{"compound": "La2PdCu2", "space_group": "C2/c", "method": "ML-r²SCAN", "R at λ = 550 nm [%]": 50.4}
{"compound": "Ce2SeS2", "space_group": "Immm", "method": "ML-r²SCAN", "R at λ = 550 nm [%]": 23.3}
{"compound": "Ca4NiAl", "space_group": "P21/m", "method": "ML-r²SCAN", "R at λ = 550 nm [%]": 59.1}
{"compound": "IrLu2B2", "space_group": "Pmm2", "method": "ML-r²SCAN", "R at λ = 550 nm [%]": 45.4}
{"compound": "Cu4RhTi", "space_group": "P4/mmm", "method": "ML-r²SCAN", "R at λ = 550 nm [%]": 56.8}
{"compound": "NiIn4Rh5", "space_group": "P4/mmm", "method": "ML-r²SCAN", "R at λ = 550 nm [%]": 53.8}
{"compound": "Au2Cr9Ti", "space_group": "P4/mmm", "method": "ML-r²SCAN", "R at λ = 550 nm [%]": 50.4}
{"compound": "ordered Ga0.25In0.75", "space_group": "Pmmn", "method": "ML-r²SCAN", "R at λ = 550 nm [%]": 91.5}
{"compound": "Cu3Ni", "space_group": "C2/m", "method": "ML-r²SCAN", "R at λ = 550 nm [%]": 64.3}
{"compound": "AgP3", "space_group": "I4/mmm", "method": "ML-r²SCAN", "R at λ = 550 nm [%]": 50.7}
{"compound": "Ga2Rh4InY", "space_group": "P4/mmm", "method": "ML-r²SCAN", "R at λ = 550 nm [%]": 49.9}
{"compound": "Ba4Zn3Si3Pd2", "space_group": "P1", "method": "ML-r²SCAN", "R at λ = 550 nm [%]": 42.6}
{"compound": "IrCoY2", "space_group": "Amm2", "method": "ML-r²SCAN", "R at λ = 550 nm [%]": 54.8}
{"compound": "Li3Ru5", "space_group": "Cmmm", "method": "ML-r²SCAN", "R at λ = 550 nm [%]": 66.9}
{"compound": "Zn7OAs2", "space_group": "I4/mmm", "method": "ML-r²SCAN", "R at λ = 550 nm [%]": 50.4}
{"compound": "Hf5Zn3B2Os2", "space_group": "P4/mmm", "method": "ML-r²SCAN", "R at λ = 550 nm [%]": 52.2}